Surrogate-model predictions

## hexagonal La$_{2}$O$_{3}$ (P$\bar{3}$m1), carbon–beryllium complex (C$_{i}$–Be$_{La}$)
surrogate HSE results
complex binding energy for (Be$_{La}$–C$_{i}$)$^{•}$ from Be$_{La}$′ + C$_{i}^{••}$ (positive means attraction): 2.5 eV

## rhombohedral LaAlO$_{3}$, tantalum–sodium complex (Ta$_{La}$–Na$_{La}$)
estimated HSE results
complex binding energy for Fermi level in the middle of the gap (positive means attraction): 0.74 eV

## theta-Al$_{2}$O$_{3}$ (C2/m), germanium–calcium complex (Ge$_{Al}$–Ca$_{Al}$)
estimated HSE results
complex binding energy for neutral defects (positive means attraction): 5.35 eV

## bixbyite In2O3 (Ia-3), La on In's site next to interstitial Cr
estimated HSE results
complex binding energy for (La$_{In}$–Cr$_{i}$)$^{••}$ from La$_{In}^{×}$ + Cr$_{i}^{••}$ (positive means attraction): 0.21 eV

## InP, germanium–chlorine complex (Ge$_{In}$–Cl$_{P}$)
ML-predicted HSE results
complex binding energy for (Cl$_{P}$–Ge$_{In}$)$^{•••}$ from Cl$_{P}^{••}$ + Ge$_{In}^{•}$ (positive means attraction): -0.78 eV

## β-Ga2O3 (C2/m), Cl on O's site next to interstitial F
surrogate HSE results
complex binding energy for (Cl$_{O}$–F$_{i}$)$^{•}$ from Cl$_{O}^{•}$ + F$_{i}^{×}$ (positive means attraction): 0.27 eV

## InGaZnO4 (P2/m), Sc on Ga's site next to interstitial H, an ordered alloy
ML-estimated HSE results
complex binding energy for neutral defects (positive means attraction): 0.16 eV

## hexagonal GeO$_{2}$, hydrogen–titanium complex (H$_{i}$–Ti$_{Ge}$)
ML-HSE results
complex binding energy for Fermi level at the host's own trapped hole's level (positive means attraction): -0.06 eV

## beta-Si3N4 (P63/m), S on N's site next to Y on Si's site
ML-predicted HSE results
complex binding energy for neutral defects (positive means attraction): 4.74 eV

## ordered Hf$_{0.5}$Zr$_{0.5}$O$_{2}$ (Pc), sodium–sodium complex (Na$_{Zr}$–Na$_{Zr}$), an ordered alloy
ML-estimated HSE results
complex binding energy for neutral defects (positive means attraction): 1.25 eV

## bixbyite Sc$_{2}$O$_{3}$, molybdenum–fluorine complex (Mo$_{Sc}$–F$_{O}$)
surrogate HSE results
complex binding energy for (F$_{O}$–Mo$_{Sc}$)$^{×}$ from F$_{O}^{•}$ + Mo$_{Sc}$′ (positive means attraction): 0.64 eV

## ZnO, titanium–tin complex (Ti$_{Zn}$–Sn$_{Zn}$)
ML-predicted HSE results
complex binding energy for Fermi level at the valence band maximum (positive means attraction): -1.61 eV